Predictions of a model fitted to DFT for known or invented materials (not first-principles results)

- H20O8Sr2Te16 (P-1, #2): ML-r2SCAN+rVV10 electron effective mass m* 0.50 m0
- crystalline NbAgN2 on an a-ZrO2 substrate: ML-r2SCAN (remark: a learned potential made the glass; this method failed a lab check) effective metal work function 4.20 eV
- As3Co4In (P-6m2, #187), (21-30) surface: ML-r2SCAN+rVV10 surface formation energy 1.59 J/m²
- Ba2O12SiSr2Ti3 (Pmn21, #31): ML-HSE06 high-frequency dielectric constant 4.47
- holmium(III) sulfide (R-3m, #166), (12-32) surface: ML-r2SCAN+rVV10 (remark: 4f levels left out) ionization potential 6.21 eV
- CuO2Ra (Cmcm, #63): ML-r2SCAN hole mass 1.89 m0
- InIr4Ti2Tl2Y4 (P23, #195): ML-r2SCAN Drude plasma frequency 1.87 eV
- ThNi2Si2 (I4/mmm), (105) surface: ML-r2SCAN work function 3.65 eV